Properties predicted by machine learning for known or invented materials:

Within an ML model of the study of adsorption in HSE06 (starting from r2SCAN's structures), BaAu$_4$Ga$_4$(120) (space group I4/m, no. 87) is found to have a hybrid-DFT (HSE06) adsorption energy for *F of -1.5 eV. Within ML-r2SCAN meta-GGA, Zr$_4$Sn$_4$B$_6$Mo (space group I4$_1$/amd, no. 141) is found to have a room-temperature resistivity of 29 micro-ohm cm. Ni$_\text{Mg}$ in ordered Mg$_{0.5}$Cd$_{0.5}$Te$_{0.5}$Se$_{0.5}$ (space group R3m, no. 160) was studied in ML-HSE06 hybrid DFT (remark: further charges may be stable), where its acceptor level (-/0) above E$_v$ equals 1.2 eV. VPt$_2$ on top of InP(001) was studied in ML-r2SCAN with HSE06 band edges (remark: this method failed a lab check), where its n-type SBH equals 0.4 eV. Within ML-r2SCAN+rVV10 on a learned potential's paths, interstitial Sr (Sr$_\text{i}$) diffusion in inverse perovskite Sr$_3$GeO (space group Pnma, no. 62) (ion charge: 2, path: the easiest) is found to have a migration barrier E$_m$ of 0.2 eV. Within ML-r2SCAN with hybrid band edges, the interface between amorphous Sc$_{0.6}$Ta$_{0.4}$O$_{1.9}$ and GaN (remark: a learned potential made the glass; this method failed a lab check) is found to have a CBM of Sc$_{0.6}$Ta$_{0.4}$O$_{1.9}$ relative to GaN of 1.6 eV. CaLa$_2$Mn$_2$O$_7$ (space group P6$_3$mc, no. 186) was studied in ML-r2SCAN+U, where its bulk modulus K equals 144 GPa. Within ML-r2SCAN meta-GGA, amorphous Y60Sb40 oxide (remark: a learned potential made the glass) is found to have an estimated gap with tail states of 3.3 eV. Rb$_2$Cu$_2$ZrSn$_4$(111) (space group C222, no. 21) was studied in ML-r2SCAN+rVV10, where its surface energy γ equals 0.6 J/m². Within ML-r2SCAN+rVV10, amorphous W$_{0.56}$Si$_{0.29}$Hf$_{0.15}$O$_{2.56}$ (remark: a learned potential made the glass) is found to have an elastic modulus of 45 GPa. TiGe2 on AlSb(110) was studied in ML-r2SCAN meta-GGA, where its interfacial energy σ equals 1.1 J/m². Within ML-HSE06 hybrid DFT, CaZnTeS (space group P3m1, no. 156) is found to have an estimated E$_g$ of 2.5 eV.